Estimates, from a fitted model

# ML-estimated atomic volume Ω [Å^3]; ML-estimated Debye temperature Θ_D [K]; ML-estimated thermal conductivity [W m⁻¹ K⁻¹]; ML-estimated linear coefficient of thermal expansion [10⁻⁶/K]; ML-estimated energy of formation [eV/at.]
CaTa$_2$Ga$_2$O$_9$ | 12.59 382 1.84 5.1 -2.9
CeBrO | 21.3 254 2.46 16.5 -3.3
Cu$_2$LaTaO$_6$ | 11.93 380 2.23 10.4 -2.4
Sr$_4$NaNb$_3$O$_{12}$ | 13.36 442 1.68 11.8 -3.1
NaCaBe$_2$Al$_2$O$_6$F | 10.31 675 2.74 9.7 -3.2
Na2CrP2O7F3 | 13.09 350 1.92 20.2 -2.5
Ag$_5$C$_6$S$_{5.96}$O$_{0.04}$ | 17.41 195 0.96 19.0 0.20
Ce$_6$Li$_{23}$ | 25.7 209 16.0 32.0 0.03